Rough figures, taken from calculations and perturbed at random

| Formula | Space group | System | Method | Remark | Result |
|---|---|---|---|---|---|
| alpha-aluminium oxide | #167 | (N_O–Ge_Al) defect complex | approximate HSE06 | Ge_Al–N_O(+4) may not be converged | (+2/+4) level relative to the valence band maximum 0.65 eV |
| hexagonal boron nitride | - | point defect v_B | approximate HSE06 | v_B can rearrange into a lower defect | (−1/0) level relative to the valence band maximum 1.57 eV |
| m-hafnium dioxide | - | (Hᵢ–Sr_Hf) defect complex | approximate HSE06 | the host may rearrange around Sr_Hf–H_i(+1) | (−1/+1) level relative to the valence band maximum 0.72 eV |
| HfZrO4 | Pc | W on Hf's site next to a vacancy of Hf, an ordered alloy | approximate HSE06 | W_Hf–v_Hf(-4) may not be converged; W_Hf–v_Hf can rearrange into a lower defect; a level of W_Hf–v_Hf may be missing | (−4/−3) level relative to the valence band maximum 3.6 eV |
| 4H-silicon carbide | - | point defect v_C | approximate HSE06 | - | (−2/−1) level relative to the valence band maximum 3.33 eV |
| zinc-blende gallium(III) arsenide | #216 | (v_As–Ga_As) defect complex | approximate HSE06 | Ga_As–v_As(-3) can rearrange into a lower defect; Ga_As–v_As can rearrange into a lower defect | (−3/−1) level relative to the valence band maximum 0.96 eV |
| β-silicon nitride | #176 | point defect Ti_Si | approximate HSE06 | - | (−1/0) level relative to the valence band maximum 3.57 eV |